Estimates for ideal, clean interfaces

With surrogate r²SCAN+rVV10, we obtain for cubic Ir(110)/rhombohedral LaCuO3(10-14) a W_sep of 3.18 J/m^2. Calculations on P-3m1 ZrTe2(0001) on P21/m Pt6Si5(001) with surrogate r²SCAN+rVV10 yield a W_sep of 1 J/m^2.